Estimated by a model fitted to DFT

{"compound": "Fm-3m ZrB12(111) on I4/mmm Y2BiO2(001)", "method": "ML-predicted r2SCAN+rVV10", "work of separation [J/m²]": 3.88}
{"compound": "orthorhombic SrZrO3(001) on top of orthorhombic CaPtO3(110)", "method": "ML-predicted r2SCAN+rVV10", "work of separation [J/m²]": 2.15}
{"compound": "P63/mmc Ta2GaC(0001) on Fd-3m MgCu2(111)", "method": "ML-predicted r2SCAN+rVV10", "work of separation [J/m²]": 4.1}
{"compound": "cubic KCl(100) on top of cubic BP(100)", "method": "ML-predicted r2SCAN+rVV10", "work of separation [J/m²]": 0.2}
{"compound": "Ta-terminated Ta2N(0001)/Ba(110) interface", "method": "ML-predicted r2SCAN+rVV10", "remark": "this method has passed no lab check, and failed one on pairs that react", "work of separation [J/m²]": 2.08}
{"compound": "Im-3m Mo(110) on Pm-3m SrTiO3(110)", "method": "ML-predicted r2SCAN+rVV10", "remark": "this method failed a lab check: work of separation", "work of separation [J/m²]": 2.01}
{"compound": "tetragonal Cr5B3(001) on top of cubic LaAlO3(110)", "method": "ML-predicted r2SCAN+rVV10", "remark": "this method failed a lab check: work of separation", "work of separation [J/m²]": 2.27}
{"compound": "hexagonal Ru(0001) on top of orthorhombic TaVO5(101)", "method": "ML-predicted r2SCAN+rVV10", "remark": "this method failed a lab check: work of separation", "work of separation [J/m²]": 1.02}
{"compound": "Si2N2O(010)/Ca(001) interface", "method": "ML-predicted r2SCAN+rVV10", "remark": "this method failed its lab check", "work of separation [J/m²]": 2.39}
{"compound": "orthorhombic SrNbO3(010) on top of tetragonal SnF4(001)", "method": "ML-predicted r2SCAN+rVV10", "remark": "this method failed a lab check: work of separation", "work of separation [J/m²]": 3.18}
{"compound": "Pnma SrNbO3(010) on Pm-3m Ti3AlC(100)", "method": "ML-predicted r2SCAN+rVV10", "work of separation [J/m²]": 4.48}
{"compound": "NiSi(011)/Be(0001) interface", "method": "ML-predicted r2SCAN+rVV10", "remark": "this method has passed no lab check, and failed one on pairs that react", "work of separation [J/m²]": 2.72}
{"compound": "PbF2(110)/TiAl(101) interface", "method": "ML-predicted r2SCAN+rVV10", "remark": "this method failed a lab check: a work of adhesion's change between two substrates", "work of separation [J/m²]": 1.31}
{"compound": "tetragonal Pa(110) on top of cubic CoGa(110)", "method": "ML-predicted r2SCAN+rVV10", "work of separation [J/m²]": 4.04}
{"compound": "hexagonal Ni3N(11-21) on top of tetragonal WSi2(001)", "method": "ML-predicted r2SCAN+rVV10", "work of separation [J/m²]": 3.96}
{"compound": "cubic YIr2(110) on top of rhombohedral Ca2PI(0001)", "method": "ML-predicted r2SCAN+rVV10", "remark": "this method failed a lab check: work of separation", "work of separation [J/m²]": 0.7}
{"compound": "hexagonal NbSe2(0001) on top of tetragonal NiF2(100)", "method": "ML-predicted r2SCAN+rVV10", "remark": "this method failed a lab check: work of separation", "work of separation [J/m²]": 0.33}
{"compound": "Fd-3m LaNi2(111) on I4/mcm Hf2Ge(112)", "method": "ML-predicted r2SCAN+rVV10", "work of separation [J/m²]": 2.97}
{"compound": "orthorhombic SrSn(001) on top of cubic ScAl3(110)", "method": "ML-predicted r2SCAN+rVV10", "work of separation [J/m²]": 1.38}
{"compound": "Fm-3m Rb2Se(110) on R-3 CaSnO3(10-14)", "method": "ML-predicted r2SCAN+rVV10", "work of separation [J/m²]": 0.89}
{"compound": "tetragonal Co2B(101) on top of orthorhombic NiB(110)", "method": "ML-predicted r2SCAN+rVV10", "work of separation [J/m²]": 4.32}
{"compound": "hexagonal Mg(10-10) on top of orthorhombic PtGe(101)", "method": "ML-predicted r2SCAN+rVV10", "work of separation [J/m²]": 2.46}
{"compound": "hexagonal Nb5N6(10-10) on top of orthorhombic Ni2Si(100)", "method": "ML-predicted r2SCAN+rVV10", "work of separation [J/m²]": 3.77}
{"compound": "tetragonal CuAl2(110) on top of cubic SrMg(110)", "method": "ML-predicted r2SCAN+rVV10", "work of separation [J/m²]": 1.81}